ScTiGa4ZnAl (Cmm2) / ML-DFT (r2SCAN) / hydrostatic bulk modulus 98 GPa
RbAl2RePd6O12 (Pm-3) / ML-DFT (r2SCAN) / hydrostatic bulk modulus 193 GPa
WNi9Si2 (Fmmm) / ML-DFT (r2SCAN) / hydrostatic bulk modulus 243 GPa
YAl3Pd8 (R3m) / ML-DFT (r2SCAN) / hydrostatic bulk modulus 145 GPa
Ba2Fe4NGe3 (Amm2) / ML-DFT (r2SCAN) / hydrostatic bulk modulus 59 GPa
Cu5Al2Si (Pbam) / ML-DFT (r2SCAN) / hydrostatic bulk modulus 144 GPa
Mn3Si2Pt4O18 (P2_1/c) / ML-r²SCAN+U / hydrostatic bulk modulus 206 GPa
YIr5P3 (Pnma) / ML-DFT (r2SCAN) / hydrostatic bulk modulus 241 GPa
TaGe3Si4 (Pmm2) / ML-DFT (r2SCAN) / hydrostatic bulk modulus 106 GPa
LuIr2O4Br (P4/mmm) / ML-DFT (r2SCAN) / hydrostatic bulk modulus 97 GPa
CsY2GaHgBi2Te9 (C2/c) / ML-r²SCAN+rVV10 / hydrostatic bulk modulus 21 GPa
TiNbSi2P2 (P4mm) / ML-DFT (r2SCAN) / hydrostatic bulk modulus 156 GPa
CoGeF6 (P-1) / ML-r²SCAN+U / hydrostatic bulk modulus 30 GPa
ErInMnAl (Cc) / ML-DFT (r2SCAN) / hydrostatic bulk modulus 71 GPa
NbRhCuAl (F-43m) / ML-DFT (r2SCAN) / hydrostatic bulk modulus 195 GPa
Bi(TeO3)Cl (Pnma) / ML-r²SCAN+rVV10 / hydrostatic bulk modulus 35 GPa
SnTiZn6 (Pmm2) / ML-DFT (r2SCAN) / hydrostatic bulk modulus 94 GPa
Y6InAl5 (Cmmm) / ML-DFT (r2SCAN) / hydrostatic bulk modulus 67 GPa
Ti5Mn4Al (P4/mmm) / ML-DFT (r2SCAN) / hydrostatic bulk modulus 107 GPa
Fr3Ta(O2)4 (I-42m) / ML-DFT (r2SCAN) / hydrostatic bulk modulus 33 GPa
Y2ZnNiO6 (P4) / ML-r²SCAN+U / hydrostatic bulk modulus 174 GPa
CsNa3Al6Ag4N2O18 (P21/c) / ML-DFT (r2SCAN) / hydrostatic bulk modulus 59 GPa
Ga4GeSb2Se (I-42m) / ML-r²SCAN+rVV10 / hydrostatic bulk modulus 57 GPa
LaAu2PtGe (I4mm) / ML-DFT (r2SCAN) / hydrostatic bulk modulus 118 GPa
Zr2Mo3WO16 (P4/mmm) / ML-r²SCAN+rVV10 / hydrostatic bulk modulus 55 GPa
Sc9Ni5Ge8 (Immm) / ML-DFT (r2SCAN) / hydrostatic bulk modulus 113 GPa
ScIn2Zn2 (C2/m) / ML-DFT (r2SCAN) / hydrostatic bulk modulus 67 GPa
Sc3Zn4Al2 (C2/m) / ML-DFT (r2SCAN) / hydrostatic bulk modulus 85 GPa
Au6GaSn (I-42m) / ML-DFT (r2SCAN) / hydrostatic bulk modulus 117 GPa
Ra2YCu3O6 (P4/mmm) / ML-DFT (r2SCAN) / hydrostatic bulk modulus 93 GPa
Mg2TiAl (P4/mmm) / ML-DFT (r2SCAN) / hydrostatic bulk modulus 68 GPa
HfTiCu2SiGe (I4/mmm) / ML-DFT (r2SCAN) / hydrostatic bulk modulus 153 GPa